Surrogate-model predictions

## monoclinic ZrO2, Cu on Zr's site next to Cu on Zr's site
ML-estimated HSE06 results
remark: shallow levels aren't counted
-3/-4 ionization level above the VBM: 2.47 eV

## bixbyite In2O3, Ge_In-Te_O complex
surrogate HSE06 results
remark: shallow levels aren't counted
ε(+5/+3) referenced to the valence band edge: 0.52 eV

## zincite (ZnO), interstitial Zn next to an extra, interstitial Zn atom
estimated HSE06 results
remark: shallow levels aren't counted
ε(+4/+2) above the valence band maximum: 1.99 eV

## wurtzite AlN, Ge_Al-O_i pair
ML-predicted HSE06 results
remark: shallow levels aren't counted
transition level for -1/-3 relative to the VBM: 5.38 eV